These calculated values have been blurred a little, so none is exact

The (Mg_Si + F_O) complex in low quartz (silicon dioxide) was studied in approximate hybrid DFT (HSE06) (remark: F_O–Mg_Si(-3) may not be converged; at or just beyond a band edge in HSE06), where its transition level below conduction band (-1/-3) equals 0.54 eV. Within approximate hybrid DFT (HSE06), the (N_C + Cl_C) complex in 4H-silicon carbide is found to have a transition level below conduction band (+2/+1) of 0.66 eV.